Estimated by a model fitted to DFT

| Compound | Method | Remark | Result |
|---|---|---|---|
| CoAl (110) deposited on ZrPtGe (101) | ML-estimated r2SCAN+rVV10 | - | work per unit area to separate the interface into two free surfaces 3.64 J m⁻² |
| MoB2 (10-14) deposited on La2O2Se (01-11) | ML-estimated r2SCAN+rVV10 | this method failed a lab check: work of separation | work per unit area to separate the interface into two free surfaces 1.32 J m⁻² |
| YNi2 (110) deposited on RbCaF3 (110) | ML-estimated r2SCAN+rVV10 | this method failed a lab check: work of separation | work per unit area to separate the interface into two free surfaces 1.03 J m⁻² |
| TiB (101) deposited on Pd (111) | ML-estimated r2SCAN+rVV10 | - | work per unit area to separate the interface into two free surfaces 5.08 J m⁻² |
| Zn (0001) deposited on SrSe (100) | ML-estimated r2SCAN+rVV10 | this method failed a lab check: work of separation | work per unit area to separate the interface into two free surfaces 0.66 J m⁻² |
| P6/mmm YCu5(0001) on R-3m LiPb(01-12) | ML-estimated r2SCAN+rVV10 | - | work per unit area to separate the interface into two free surfaces 1.82 J m⁻² |
| Pmmn Cu3Al(100) on I4/mcm Fe2B(211) | ML-estimated r2SCAN+rVV10 | - | work per unit area to separate the interface into two free surfaces 3.38 J m⁻² |
| Nb2GaC (0001) deposited on Co2B (110) | ML-estimated r2SCAN+rVV10 | - | work per unit area to separate the interface into two free surfaces 5.24 J m⁻² |
| P4/mmm FePt(001) on P63/mmc Ti(0001) | ML-estimated r2SCAN+rVV10 | - | work per unit area to separate the interface into two free surfaces 6.12 J m⁻² |
| BaPd (010) deposited on ZrB2 (11-20) | ML-estimated r2SCAN+rVV10 | - | work per unit area to separate the interface into two free surfaces 1.78 J m⁻² |
| 1T'-MoTe2 (001) deposited on LuRh2 (100) | ML-estimated r2SCAN+rVV10 | - | work per unit area to separate the interface into two free surfaces 1.56 J m⁻² |
| Al3Sc (111) on PbWO4 (001) | ML-estimated r2SCAN+rVV10 | this method failed a lab check: a work of adhesion's change between two substrates | reversible work per unit area to separate the interface into two free surfaces 1.09 J m⁻² |